Values estimated by a neural network for known or invented materials:

Q: What does ML-r²SCAN+D3 give for a-Ge–Sb–S (38 at.% Ge, 14 at.% Sb and 48 at.% S) (remark: a learned potential made the glass)?
A: The estimated electronic band gap ignoring tail states is 1.51 eV.

Task: estimate the ML-r2SCAN meta-GGA result for a-Ta-Y-Sc-O-N (cation ratio Ta:Y:Sc = 51:39:10, N/(N+O) = 0.15) (remark: a learned potential made the glass).
Answer: estimated band gap (tail states included) 3.22 eV

Q: What does ML-HSE06 hybrid DFT give for a-Si–Te–Se–S (29 at.% Si, 19 at.% Te, 32 at.% Se and 20 at.% S) (remark: a learned potential made the glass)?
A: The estimated electronic band gap ignoring tail states is 2.50 eV.

Task: estimate the ML-r²SCAN+D3 result for amorphous Ga15Ge12Se58S15 (remark: a learned potential made the glass).
Answer: estimated electronic band gap ignoring tail states 1.59 eV

Task: estimate the ML-HSE06 hybrid DFT result for amorphous Si56Mg21Y17Sr6 oxide (remark: a learned potential made the glass).
Answer: estimated band gap (tail states included) 5.63 eV

Q: What does ML-r²SCAN+D3 give for a-Ga–Si–Te–S (18 at.% Ga, 21 at.% Si, 40 at.% Te and 21 at.% S) (remark: a learned potential made the glass)?
A: The estimated electronic band gap ignoring tail states is 1.56 eV.

Task: estimate the ML-r2SCAN meta-GGA result for a-Si-Mg-O-N (cation ratio Si:Mg = 78:22, N/(N+O) = 0.4) (remark: a learned potential made the glass).
Answer: estimated band gap (tail states included) 3.41 eV

Q: What does ML-HSE06 hybrid DFT give for amorphous Ge40As17Te29Se14 (remark: a learned potential made the glass)?
A: The estimated electronic band gap ignoring tail states is 1.40 eV.

Task: estimate the ML-r²SCAN+D3 result for amorphous As24Ga16S60 (remark: a learned potential made the glass).
Answer: estimated electronic band gap ignoring tail states 1.86 eV

Task: estimate the ML-r2SCAN meta-GGA result for amorphous tellurium magnesium oxide (Mg/(Te+Mg) = 0.12) (remark: a learned potential made the glass).
Answer: estimated band gap (tail states included) 2.31 eV

Task: estimate the ML-HSE06 hybrid DFT result for a-LaYSiTiOx (La:Y:Si:Ti = 49:37:10:4) (remark: a learned potential made the glass).
Answer: estimated band gap (tail states included) 4.92 eV

Task: estimate the ML-r²SCAN+D3 result for a-Ga–Sb–Te–Se (29 at.% Ga, 4 at.% Sb, 59 at.% Te and 8 at.% Se) (remark: a learned potential made the glass).
Answer: estimated electronic band gap ignoring tail states 1.14 eV

Task: estimate the ML-r2SCAN meta-GGA result for a-Si-Mg-O-N (cation ratio Si:Mg = 58:42, N/(N+O) = 0.28) (remark: a learned potential made the glass).
Answer: estimated band gap (tail states included) 3.38 eV

Q: What does ML-r²SCAN+D3 give for a-Ga–Ge–Sb–Te (60 at.% Ga, 22 at.% Ge, 5 at.% Sb and 13 at.% Te) (remark: a learned potential made the glass)?
A: The estimated electronic band gap ignoring tail states is 1.40 eV.

Q: What does ML-r²SCAN+D3 give for a-Sb–Te–Se (28 at.% Sb, 17 at.% Te and 55 at.% Se) (remark: a learned potential made the glass)?
A: The estimated electronic band gap ignoring tail states is 1.08 eV.

Task: estimate the ML-r²SCAN+D3 result for a-Ga–Ge–Se (7 at.% Ga, 46 at.% Ge and 47 at.% Se) (remark: a learned potential made the glass).
Answer: estimated electronic band gap ignoring tail states 1.45 eV

Q: What does ML-HSE06 hybrid DFT give for amorphous As42Sb13Te41Se4 (remark: a learned potential made the glass)?
A: The estimated electronic band gap ignoring tail states is 1.36 eV.

Task: estimate the ML-r2SCAN meta-GGA result for amorphous gallium titanium oxide (Ti/(Ga+Ti) = 0.16) (remark: a learned potential made the glass).
Answer: estimated band gap (tail states included) 3.21 eV

Q: What does ML-HSE06 hybrid DFT give for a-Si-Ti-O-N (cation ratio Si:Ti = 94:6, N/(N+O) = 0.16) (remark: a learned potential made the glass)?
A: The estimated band gap (tail states included) is 3.67 eV.

Task: estimate the ML-r²SCAN+D3 result for a-Ga–Ge–Te (36 at.% Ga, 16 at.% Ge and 48 at.% Te) (remark: a learned potential made the glass).
Answer: estimated electronic band gap ignoring tail states 1.31 eV

Task: estimate the ML-r2SCAN meta-GGA result for a-Si-Sr-Y-O-N (cation ratio Si:Sr:Y = 50:27:23, N/(N+O) = 0.35) (remark: a learned potential made the glass).
Answer: estimated band gap (tail states included) 3.20 eV

Task: estimate the ML-HSE06 hybrid DFT result for a-Ga–As–Te (8 at.% Ga, 17 at.% As and 75 at.% Te) (remark: a learned potential made the glass).
Answer: estimated electronic band gap ignoring tail states 1.24 eV

Task: estimate the ML-r²SCAN+D3 result for a-As–Sb–Te–Se (18 at.% As, 8 at.% Sb, 44 at.% Te and 30 at.% Se) (remark: a learned potential made the glass).
Answer: estimated electronic band gap ignoring tail states 1.09 eV

Task: estimate the ML-r2SCAN meta-GGA result for a-YSiAlOx (Y:Si:Al = 43:40:17) (remark: a learned potential made the glass).
Answer: estimated band gap (tail states included) 4.59 eV

Task: estimate the ML-HSE06 hybrid DFT result for a-Ga–Ge–Te (18 at.% Ga, 23 at.% Ge and 59 at.% Te) (remark: a learned potential made the glass).
Answer: estimated electronic band gap ignoring tail states 1.41 eV

Task: estimate the ML-HSE06 hybrid DFT result for amorphous As76La24 oxynitride with 30% N (remark: a learned potential made the glass).
Answer: estimated band gap (tail states included) 3.56 eV

Q: What does ML-HSE06 hybrid DFT give for a-Al–Ge–Se–S (19 at.% Al, 3 at.% Ge, 67 at.% Se and 11 at.% S) (remark: a learned potential made the glass)?
A: The estimated electronic band gap ignoring tail states is 2.12 eV.

Q: What does ML-r2SCAN meta-GGA give for a-SiAlTiOx (Si:Al:Ti = 49:43:8) (remark: a learned potential made the glass)?
A: The estimated band gap (tail states included) is 3.17 eV.

Q: What does ML-HSE06 hybrid DFT give for a-Ga-Al-O-N (cation ratio Ga:Al = 82:18, N/(N+O) = 0.1) (remark: a learned potential made the glass)?
A: The estimated band gap (tail states included) is 3.74 eV.

Task: estimate the ML-HSE06 hybrid DFT result for a-Ge–Sb–Se–S (15 at.% Ge, 9 at.% Sb, 51 at.% Se and 25 at.% S) (remark: a learned potential made the glass).
Answer: estimated electronic band gap ignoring tail states 2.33 eV

Q: What does ML-HSE06 hybrid DFT give for a-SiYAlOx (Si:Y:Al = 69:23:8) (remark: a learned potential made the glass)?
A: The estimated band gap (tail states included) is 5.87 eV.

Q: What does ML-HSE06 hybrid DFT give for amorphous Sb8Ge4Se63S25 (remark: a learned potential made the glass)?
A: The estimated electronic band gap ignoring tail states is 2.15 eV.